Estimates from a network trained on simulations for real and hypothetical materials (not first-principles results):

[ML-r2SCAN+U] Mn7CrO8 in P4_2/mmc, tetragonal: Debye-averaged speed of sound = 3.24 km s⁻¹
[ML-r²SCAN] LaCu2SiP in I4mm, tetragonal: electronic density of states at the Fermi level N(EF) = 0.208 per eV per atom